Properties predicted by machine learning (not first-principles results)

bilayer NaSnAsO3F(OH); ML-r2SCAN+rVV10 (remark: this method failed a lab check); work of adhesion (W_ad) 0.538 J/m²
Rb2(Pt6HS4I2)2(Pt6H2S4I2)·6H2O (P-1); ML-r2SCAN+rVV10; effective hole mass 1.39 m₀
orthorhombic ScTaPt₂Sn₂ (Pmn2₁, #31), (011) face, from the bulk band edges; ML-r²SCAN; VBM depth below vacuum 4.33 eV
CsAlSbF7 (P-1); ML-r²SCAN; electron effective mass m* 2.34 m₀